Q: What does ML-r2SCAN+U shifted to the HSE06 gap give for FeNp2O7Rb (space group R-3m, No. 166)?
A: The refractive index at long wavelengths is 2.21.

Q: What does ML-r2SCAN+rVV10 shifted to the HSE06 gap give for BiCeNa2O4 (space group P2/m, No. 10)?
A: The refractive index at long wavelengths is 2.03.

Q: What does ML-r2SCAN+U shifted to the HSE06 gap give for GaPGe2Se8 (space group I-4m2)?
A: The refractive index at long wavelengths is 2.61.

Q: What does ML-r2SCAN+rVV10 shifted to the HSE06 gap give for C13H10As2O6W (space group P-1, No. 2)?
A: The refractive index at long wavelengths is 1.97.

Task: estimate the ML-r2SCAN+rVV10 shifted to the HSE06 gap result for Al3Se3I (space group Pnma).
Answer: refractive index at long wavelengths 2.32

Task: estimate the ML-r2SCAN shifted to the HSE06 gap result for Be15S16V (space group R3m, No. 160).
Answer: refractive index at long wavelengths 2.19

Q: What does ML-r2SCAN+rVV10 shifted to the HSE06 gap give for C11H12Br3Zr2O2PS (space group P-1)?
A: The refractive index at long wavelengths is 1.91.

Task: estimate the ML-r2SCAN shifted to the HSE06 gap result for SrBr2F8 (space group I-4).
Answer: refractive index at long wavelengths 1.64

Q: What does ML-r2SCAN+rVV10 shifted to the HSE06 gap give for Bi2Ca2RbSc (space group Ibam, No. 72)?
A: The refractive index at long wavelengths is 3.15.

Task: estimate the ML-r2SCAN shifted to the HSE06 gap result for Li3NaO6Ti2 (space group C2/m, No. 12).
Answer: refractive index at long wavelengths 2.01

Q: What does ML-r2SCAN shifted to the HSE06 gap give for Li2O4PdRb2 (space group C2/m, No. 12)?
A: The refractive index at long wavelengths is 2.11.

Task: estimate the ML-r2SCAN+rVV10 shifted to the HSE06 gap result for C2H20CdN6O12Se2 (space group P-1, No. 2).
Answer: refractive index at long wavelengths 1.62